formula, symmetry, method, hole DOS effective mass [m_e]
Bi2(TeO3)F2, "Pccn, No. 56", ML-r2SCAN+rVV10, 3.49
NaBaLaWO6, "Pnnn, No. 48", ML-DFT-r2SCAN, 7.4
K3(N12H12)Cl, "R-3m, No. 166", ML-DFT-r2SCAN, 10.5
C13H17FO3S, "P2_1, No. 4", ML-r2SCAN+rVV10, 10.7
Co2ScSnO6, "R3, No. 146", ML-r2SCAN+U, 7.3
RbAuI2Br, "I4/mmm, No. 139", ML-r2SCAN+rVV10, 0.89
Si3H8NO6PZn, "P2_1/c, No. 14", ML-r2SCAN+rVV10, 9.1
ZnHf(WO4)3, "R3c, No. 161", ML-DFT-r2SCAN, 12.1
AgCuF5, "P1, No. 1", ML-DFT-r2SCAN, 3.53
Ba4AlON3, Pbca, ML-DFT-r2SCAN, 4.2
Si2H7C8I2O5, "P-1, No. 2", ML-r2SCAN+rVV10, 5.3
Rb2PSCl5, "I4mm, No. 107", ML-r2SCAN+rVV10, 4.3
Zn2Cu2AsO7, P31m, ML-DFT-r2SCAN, 6.5
B2H6OS, P21/c, ML-r2SCAN+rVV10, 6.8
CsTlHgCl6, "P312, No. 149", ML-r2SCAN+rVV10, 16.8
KNaPH, "P3m1, No. 156", ML-r2SCAN+rVV10, 3.82
Rb4Ce3InS8, "P1, No. 1", ML-r2SCAN+rVV10, 27.5
MgSc2S4, Pnma, ML-r2SCAN+rVV10, 1.25
ZnV4Sb2(AsO4)6, "C2, No. 5", ML-r2SCAN+U, 8.8
GaSnF5, "Immm, No. 71", ML-DFT-r2SCAN, 3.78
CsGeSb3Te2S3, "P2_1/c, No. 14", ML-r2SCAN+rVV10, 1.47
aluminate sodalite Ca4Al6O12Te, -, ML-DFT-r2SCAN, 29.9
BaGaSiTeAs, P21/c, ML-r2SCAN+rVV10, 0.88
TlSnHF6, P1, ML-DFT-r2SCAN, 4.6